Estimated by a model fitted to DFT

Formula & Theory & Work per unit area to separate the interface into two free surfaces [J/m²] \\
\hline
film of BaNb$_{4}$O$_{6}$(100) (P4/mmm) on tantalum(110) (Im$\bar{3}$m) & ML-predicted r²SCAN+rVV10 & 3.55 \\
film of tantalum diboride (0001) (P6/mmm) on cobalt(111) (Fm$\bar{3}$m) & ML-predicted r²SCAN+rVV10 & 5.6 \\
film of calcium(100) (Fm$\bar{3}$m) on TiRu(110) (Pm$\bar{3}$m) & ML-predicted r²SCAN+rVV10 & 2.16 \\
film of Y$_{2}$BiO$_{2}$(101) (I4/mmm) on cobalt aluminide (110) (Pm$\bar{3}$m) & ML-predicted r²SCAN+rVV10 & 1.59 \\